Read every value below as a machine-learned estimate of what the stated method would give, not as a calculation or measurement. Some random noise has been added.

Method: estimated HSE06; property: neutral-pair binding energy (positive when the pair is more stable than its separate neutral parts); structure: substitutional Ca on the Si site with a single Mo interstitial as its nearest neighbour in silicon; value: 2.3 eV.
Estimated impurity-modified work of separation for a film of Sn(100) on rock salt-type VN(001) with 0.38 ML of F at the interface (remark: not checked against measurements) (estimated r2SCAN): about 0.6 J/m².
Note that the estimated HSE06 vacancy-dopant cluster binding energy (amount by which the neutral cluster lies below all its isolated neutral parts) for a dopant-vacancy complex of composition BiTe3V in Ge is about 8.1 eV.
Estimated defect-pair binding energy for B at a site normally held by Si as a nearest neighbour of the Ag interstitial in SiGe (remark: all defects neutral) (estimated HSE06): 0.92 eV.
For a layer of Pb(111) on a substrate of rhombohedral trifluoride-type AlF3(01-12) with an amount of Ti equivalent to 0.56 ML sandwiched between them (remark: this method failed a lab check: a work of adhesion's change between two substrates), the relaxed separation work (lower of the values for leaving the impurity on the film or on the substrate) expected from estimated r2SCAN+rVV10 is 0.35 J/m2.
When WSe2 (P63/mmc) containing Ba at a site normally held by W and one Ti atom in place of a host W atom as nearest neighbours (remark: all defects neutral) is treated with estimated HSE06, the binding energy is 0.75 eV.
Q: What is the estimated HSE06 binding energy for the 1NN complex of Nb occupying one Si site with a single Y atom replacing Ge in SiGe (remark: all defects neutral)? A: 3.5 eV.
Result for a substitutional Al atom at the interface between WSi2 (MoSi2 type) and Si(001) (remark: an idealized interface), estimated r2SCAN level, dopant segregation energy: -1.22 eV.
For Nb(110) bonded to NbB(111) (CrB structure) with O at 0.44 monolayer coverage in between (remark: not checked against measurements), the estimated r2SCAN relaxed work of adhesion is about 3.45 J/m2.
According to estimated HSE06, the binding energy (cost of moving the two defects far apart, all species neutral) for Y occupying one Te site and the Fe_Te substitutional defect in adjacent positions in the monolayer MoTe2 lattice equals 0.75 eV.
In the estimated HSE06 description of wurtzite ZnO in which the O vacancy has captured a single Ni interstitial, the neutral-pair binding energy (positive when the pair is more stable than its separate neutral parts) is 1.5 eV.
Estimated interstitial trapping energy for the Zr interstitial attached to a monovacancy with three P substituted in its first shell in Ge (remark: all defects neutral) (estimated HSE06): 3.0 eV.
As for a single ZnIn2V defect in Ge (Fd-3m), the full dissociation energy (cost of separating the cluster into a vacancy and individual dopants, all neutral) with estimated HSE06 comes out at 3.0 eV.
If estimated r2SCAN is used for a single B interstitial at the interface that Si(001) forms with Y2C (remark: an idealized interface), the resulting interface segregation energy (lowest-energy interface site minus semiconductor bulk site) is -4.33 eV.
Method: estimated HSE06; property: binding energy (separated minus paired, all defects neutral); structure: La2O3 containing Sb substituting for O and substitutional F on the O site as nearest neighbours; value: 3.3 eV.
Estimated r2SCAN | the amorphous Sc0.6La0.4O1.5/Si(001) interface with the Ti interstitial (remark: an idealized interface; a learned potential made the glass) | interface segregation energy (lowest-energy interface site minus semiconductor bulk site) | -2.02 eV
For interstitial H added to a cluster of two C substituted next to a vacancy in Si, estimated HSE06 gives the interstitial detachment energy (cost of moving the added interstitial far from the cluster, all species neutral) as about 3.1 eV.
With the estimated HSE06 functional, the neutral-pair binding energy for a single Mn atom replacing Ge with the Co_i defect as its nearest neighbour in quartz-type GeO2 works out to 4.25 eV.
